Machine-learning estimates for known or invented materials

We ran ML-r²SCAN on a neutral missing O atom (v_O) in LuEu2O3 (space group P-3m1) (O-rich limit) and found that its formation energy is 6.85 eV.
When Sr2LaAg5O6 (space group C2/m) is calculated with ML-r²SCAN, the hole mass is 2.15 m_e.
When a film of Lu5Si3 on Si(111), with segregated Be is calculated with ML-r²SCAN, the interface energy is 0.71 J/m².
When monolayer GeS on a ZrSiSe electrode is calculated with ML-r2SCAN+rVV10, the unrelaxed work of separation is 0.30 J/m².
When LaGd2Tl6HI14 (space group P-1) is calculated with ML-r2SCAN+rVV10, the formation energy is -1.11 eV per atom.
When a zinc-blende BeTe(110)/rhombohedral KNdS2(10-14) stack is calculated with ML-r2SCAN+rVV10 (remark: this method failed a lab check), the work of separation is 0.39 J/m².
We ran ML-r²SCAN on AgGa3(SO4)2(OH)6 (space group R-3m) and found that its static dielectric constant is 9.2.
When the β-Al0.75Ga1.25O3/β-Al0.75In0.25GaO3 heterojunction on β-Ga2O3(010) is calculated with an ML model of a dielectric-dependent hybrid with spin–orbit coupling (remark: this method failed a lab check), the electron barrier from the first layer into the second is -0.26 eV.
When the (110) surface of Ba2Cd2Sb3 (space group C2/m) is calculated with ML-r2SCAN+rVV10, the surface energy is 0.63 J/m².
We ran ML-r2SCAN+U on CsRhNiF6 (space group Imma) and found that its mean electron effective mass is 3.1 electron masses.
We ran ML-HSE06 with spin–orbit coupling on the AlAs0.25P0.75/GaAs0.8125P0.1875 heterojunction on GaAs(001) (remark: this method failed a lab check) and found that its hole barrier from the first layer into the second is -0.76 eV.
When RhGeF6 (space group P-1) is calculated with ML-r²SCAN, the hole mass is 13.1 m_e.